Surrogate-model predictions for real and hypothetical materials (not simulated directly):

With ML-DD-RSH-CAM, we obtain for a Hᵢ center in Ni₂MoO₄ (#70) (remark: further charges may be stable) a transition level above valence band (+1/0) of 1.74 eV. With ML-hybrid DFT (HSE06), we obtain for Ba₂NpO₅ (#15) a formation energy of -3.10 eV/atom. With ML-r2SCAN+rVV10, we obtain for Cmcm YGe(001) on P-3m1 La2O3(0001) (remark: this method failed a lab check) a work of separation of 1.16 J/m². Calculations on the (112̄0) LiYMo₃O₈ surface (#156) (from the bulk band edges) with ML-DFT (r2SCAN) yield an ionization potential of 5.39 eV. Calculations on Cu₄NiAs₂Ir₃O₁₈ (#4) with ML-hybrid DFT (HSE06) yield an estimated band gap of 0.41 eV. Calculations on a Mg_Sc center in Sr₂PScO₆ (#14) with ML-r2SCAN with HSE06 band edges (remark: further charges may be stable) yield a transition level above valence band (0/-1) of 0.84 eV. Calculations on the (201) surface of CaNbO3 (P-1) (from the bulk band edges) with ML-DFT (r2SCAN) yield an ionization potential of 3.18 eV. With ML-DFT (r2SCAN), we obtain for the (101) SrAgSeF surface (#129) a surface energy of 0.66 J/m2. Calculations on the (001) surface of CsBaVS4 (Pnma) (from the bulk band edges) with ML-r2SCAN+rVV10 yield an ionization potential of 4.65 eV. With ML-r2SCAN+rVV10, we obtain for the (100) surface of AgGa4P3Se2 (Cmc21) a surface energy of 0.71 J/m2. With ML-DFT (r2SCAN), we obtain for NiIr on amorphous HfO2 (remark: a learned potential made the glass) a unrelaxed work of separation of 2.09 J/m². With ML-DFT (r2SCAN), we obtain for a-Al₂O₃ with a crystalline Ir₃Zn overlayer (remark: a learned potential made the glass) a unrelaxed work of separation of 1.26 J/m².